Estimated by a model fitted to DFT

* Pnma LaYO$_{3}$(110) deposited on R$\bar{3}$m B$_{6}$P(01$\bar{1}$2): ML-r2SCAN+rVV10 interfacial work of separation 1.92 J m-2
* I4/mmm SrGa4(103) on I222 Ag2BaSnS4(010): ML-r2SCAN+rVV10 (remark: this method failed a lab check: work of separation) interfacial work of separation 0.83 J m-2
* Pnma PtSi(011) deposited on P2/c ZnWO$_{4}$(110): ML-r2SCAN+rVV10 (remark: this method failed a lab check: work of separation) interfacial work of separation 2.26 J m-2
* rock salt-type LiCl(110) covered by Sn(100): ML-r2SCAN+rVV10 (remark: this method failed a lab check: a work of adhesion's change between two substrates) interfacial work of separation 0.3 J m-2
* P6$_{3}$/m Sr$_{3}$GaN$_{3}$(0001) deposited on P$\bar{3}$m1 SnSe$_{2}$(0001): ML-r2SCAN+rVV10 interfacial work of separation 0.62 J m-2
* Pm$\bar{3}$m Cu$_{3}$Au(111) deposited on I4/mmm WSi$_{2}$(001): ML-r2SCAN+rVV10 interfacial work of separation 3.06 J m-2
* P$\bar{6}$2m Pt$_{2}$Ge(11$\bar{2}$1) deposited on Imma BaAg$_{2}$(011): ML-r2SCAN+rVV10 interfacial work of separation 1.93 J m-2
* I4/mmm Pa(110) deposited on Pm$\bar{3}$m SrMg(111): ML-r2SCAN+rVV10 interfacial work of separation 1.91 J m-2